Approximate values: calculated results with some random noise added.

For reference, the approximate r²SCAN interstitial energy in the GaN interior with respect to the main interface site for H_i at the In$_{0.25}$Ga$_{0.75}$N/GaN(0001) heterointerface (incorporated dose: 2.85x10^14 at/cm2) is 0.57 eV.
The value we adopt for the approximate r2SCAN+rVV10 with HSE06 band edges electron injection barrier of Os(0001) bonded to Ti-terminated PbTiO$_3$(100) (tetragonal perovskite type) is about 0.45 eV.
The electron barrier from Al$_{0.25}$Ga$_{0.75}$As$_{0.0625}$Sb$_{0.9375}$ into In$_{0.75}$Ga$_{0.25}$As that approximate HSE06 with spin–orbit coupling assigns to the Al$_{0.25}$Ga$_{0.75}$As$_{0.0625}$Sb$_{0.9375}$/Ga$_{0.25}$In$_{0.75}$As interface, coherently strained to (001)-oriented GaSb is about -0.98 eV.
The approximate HSE06 value of the transition level (3-/0) above E$_v$ for a missing Ga atom ($\mathrm{V_{Ga}}$) in GaInO$_4$Zn (P2/m, No. 10, ordered alloy phase) (remark: the host may rearrange around v_Ga(0); v_Ga can rearrange into a lower defect) is about 1.63 eV.
Applied to the boron dopant replacing silicon at site 1 of atomic plane 2 (coordinated by 4 Si) at the interface between silicon and amorphous Ti$_{0.50}$Si$_{0.50}$, sample 22, approximate HSE06 with spin–orbit coupling gives the change in electron Schottky barrier height as about 0.38 eV.
Checked the approximate r²SCAN vacancy formation energy E$_f$ for vacancy-assisted diffusion of substitutional Ru on Pt sites in fcc Pt (Fm-3m, No. 225) (remark: The final single points moved r2SCAN's barrier by -0.27 eV, so it depends on the k-points, or on which electronic state a run finds) and got about 0.26 eV.
If approximate HSE06 is used for S on O's site next to interstitial N in monoclinic HfO2 (P21/c) (remark: S_O–N_i(+1) can rearrange into a lower defect; S_O–N_i(0) can rearrange into a lower defect; S_O–N_i can rearrange into a lower defect; a level of S_O–N_i may be missing), the resulting metastable donor ionization energy (0/+) is 1.92 eV.
Entry for vacancy-assisted diffusion of substitutional Al on La sites in hexagonal La$_2$O$_3$ (P-3m1, No. 164, -3 charge state) (remark: The lowest form's or the saddle's largest moves, in the smaller cell and then in HSE06, add up to over 0.8 Å, so HSE06's value is less sure): approximate r²SCAN energy at the top of the highest solute-atom jump = 1.50 eV.
We consider interstitial O at the Ge/Si(110) interface (incorporated dose: 1.59x10^14 at/cm2), for which the approximate HSE06 E$_{rel}$ of an interstitial in bulk Ge vs. the main interface site is 1.56 eV.
In the approximate r2SCAN+rVV10 with HSE06 band edges description of the 2D heterostructure WTe$_2$/W$_{0.75}$Mo$_{0.25}$Se$_2$, the electron barrier from Mo$_{0.25}$W$_{0.75}$Se$_2$ into WTe$_2$ is about 0.03 eV.
For the hole barrier from MgPSe$_3$ into WS$_2$ of WS2 on MgPSe3 (remark: this method failed a lab check: barrier for holes), approximate r2SCAN+rVV10 with HSE06 band edges yields -1.09 eV.
Based on approximate HSE06, the pair binding energy (positive means attraction) for ($\mathrm{N_{P}}$-$\mathrm{S_{P}}$)$^{•}$ from $\mathrm{N_{P}}^{×}$ + $\mathrm{S_{P}}^{•}$ for P-site S complexed with P-site N ($\mathrm{S_{P}}$–$\mathrm{N_{P}}$) in zinc-blende GaP (F-43m, No. 216) is estimated at about -0.16 eV.
For B for Si in plane 2 (site 1, with 4 Si as neighbours) at a contact of amorphous Ti0.50Si0.50 on Si, sample 14, the approximate r2SCAN (VASP, unrelaxed) segregation energy relative to the bulk is -0.75 eV.
